Estimated by a model fitted to DFT

Compound & Functional & Remark & Result \\
\hline
Pm-3m TiRu(110) on Cmc21 Si2N2O(110) & surrogate r²SCAN+rVV10 & this method failed a lab check: work of separation & work of interfacial separation 2.76 J/m^2 \\
P21/m TaSe3(001) on P4/mbm Hf3Ge2(110) & surrogate r²SCAN+rVV10 & - & work of interfacial separation 2.61 J/m^2 \\
Fm-3m HfB12(100) on I-4 Cu2ZnSnS4(100) & surrogate r²SCAN+rVV10 & this method failed a lab check: work of separation & work of interfacial separation 2.11 J/m^2 \\
P4/nmm LaOCl(001) on P42/nmc HfO2(001) & surrogate r²SCAN+rVV10 & - & work of interfacial separation 0.29 J/m^2 \\
hexagonal YSi$_2$(10$\bar{1}$0)/rhombohedral SrUO$_4$(01$\bar{1}$2) stack & surrogate r²SCAN+rVV10 & this method failed a lab check: work of separation & work of interfacial separation 1.19 J/m^2 \\
orthorhombic Pd$_7$Se$_4$(110)/tetragonal AgAlSe$_2$(110) stack & surrogate r²SCAN+rVV10 & this method failed a lab check: work of separation & work of interfacial separation 1.14 J/m^2 \\
cubic ThN(111)/rhombohedral Al$_6$Ge$_5$(10$\bar{1}$1) stack & surrogate r²SCAN+rVV10 & this method failed a lab check: work of separation & work of interfacial separation 2.9 J/m^2 \\
P63/mmc V2AlC(10-10) on I41/amd TaBO4(110) & surrogate r²SCAN+rVV10 & this method failed a lab check: work of separation & work of interfacial separation 1.61 J/m^2 \\
cubic KMgF$_3$(110)/rhombohedral TlBiS$_2$(0001) stack & surrogate r²SCAN+rVV10 & - & work of interfacial separation 0.22 J/m^2 \\
rhombohedral NaScO$_2$(0001)/orthorhombic Pb$_2$OClF(001) stack & surrogate r²SCAN+rVV10 & - & work of interfacial separation 0.53 J/m^2 \\
Pd(001) coating on MgF$_2$(110) & surrogate r²SCAN+rVV10 & this method failed a lab check: a work of adhesion's change between two substrates & work of separation (WoS) 0.63 J/m^2 \\
cubic K$_2$PdCl$_6$(111)/orthorhombic YCuS$_2$(001) stack & surrogate r²SCAN+rVV10 & - & work of interfacial separation 0.31 J/m^2 \\
tetragonal Zr$_2$Si(101)/tetragonal CdZnTe$_2$(112) [zincblende (110)] stack & surrogate r²SCAN+rVV10 & this method failed a lab check: work of separation & work of interfacial separation 1.76 J/m^2 \\
tetragonal Nb$_5$Si$_3$(101)/B2 TmTl(110) stack & surrogate r²SCAN+rVV10 & - & work of interfacial separation 2.71 J/m^2 \\
face-centered cubic Pd(110)/hexagonal Al$_5$C$_3$N(0001) stack & surrogate r²SCAN+rVV10 & this method failed a lab check: work of separation & work of interfacial separation 2.69 J/m^2 \\
tetragonal CoPt(100)/rhombohedral SnSb$_2$Te$_4$(0001) stack & surrogate r²SCAN+rVV10 & this method failed a lab check: work of separation & work of interfacial separation 2.12 J/m^2 \\
Fm-3m Ac(111) on Fd-3m Ge(111) & surrogate r²SCAN+rVV10 & this method failed a lab check: work of separation & work of interfacial separation 2.7 J/m^2 \\
CuAu(101) coating on HfC(001) & surrogate r²SCAN+rVV10 & this method has passed no lab check, and failed one on pairs that react & work of separation (WoS) 2.13 J/m^2 \\
body-centered cubic W(110)/face-centered cubic Pt(111) stack & surrogate r²SCAN+rVV10 & - & work of interfacial separation 5.77 J/m^2 \\
Au(111) coating on SrMoO$_4$(112) & surrogate r²SCAN+rVV10 & this method failed a lab check: a work of adhesion's change between two substrates & work of separation (WoS) 0.53 J/m^2 \\
Pm-3m ScAl3(110) on R-3m LiRhO2(10-14) & surrogate r²SCAN+rVV10 & this method failed a lab check: work of separation & work of interfacial separation 3.36 J/m^2 \\
Ce(111) on Pt-ended PtCoO2(0001) (delafossite structure) & surrogate r²SCAN+rVV10 & this method has passed no lab check, and failed one on pairs that react & work of separation (WoS) 5.64 J/m^2 \\
rhombohedral MoB$_2$(10$\bar{1}$1)/tetragonal WB(001) stack & surrogate r²SCAN+rVV10 & - & work of interfacial separation 4.62 J/m^2 \\
monoclinic Cu$_6$Sn$_5$(001)/body-centered cubic K(100) stack & surrogate r²SCAN+rVV10 & - & work of interfacial separation 1.18 J/m^2 \\
tetragonal CoSn$_2$(100)/cubic LaRu$_2$(111) stack & surrogate r²SCAN+rVV10 & - & work of interfacial separation 2.52 J/m^2 \\
γ-Ni(111)/rhombohedral InSe(0001) stack & surrogate r²SCAN+rVV10 & this method failed a lab check: work of separation & work of interfacial separation 1.08 J/m^2 \\
I41/amd YSi2(001) on Pm-3m YPt3(110) & surrogate r²SCAN+rVV10 & - & work of interfacial separation 4.49 J/m^2 \\
cubic VH$_2$(111)/α-B$_6$O(10$\bar{1}$1) stack & surrogate r²SCAN+rVV10 & this method failed a lab check: work of separation & work of interfacial separation 2.83 J/m^2 \\
cubic YZn(111)/α-GaF$_3$(0001) stack & surrogate r²SCAN+rVV10 & this method failed a lab check: work of separation & work of interfacial separation 3.77 J/m^2 \\
I41/amd ThCl4(001) on Pnma PbBi2S4(001) & surrogate r²SCAN+rVV10 & - & work of interfacial separation 0.39 J/m^2 \\
D019 Ti$_3$Al(10$\bar{1}$0)/TiSi$_2$(001) [Fddd] stack & surrogate r²SCAN+rVV10 & - & work of interfacial separation 3.99 J/m^2 \\
Ba(110) coating on 4H-type SiC(10$\bar{1}$0) & surrogate r²SCAN+rVV10 & this method failed its lab check & work of separation (WoS) 2.31 J/m^2 \\